Task: estimate the ML model of a dielectric-dependent hybrid with spin–orbit coupling result for the junction between YAlO3 and LaAl0.25Sc0.75O3, coherently strained to (001)-oriented NaNbO3 (remark: this method failed a lab check).
Answer: hole barrier from the first layer into the second -0.31 eV

Q: What does an ML model of a dielectric-dependent hybrid with spin–orbit coupling give for the junction between Sr0.5Pb0.5ZrO3 and PbHfO3, coherently strained to (001)-oriented NaTaO3 (remark: this method failed a lab check)?
A: The hole barrier from the first layer into the second is 0.24 eV.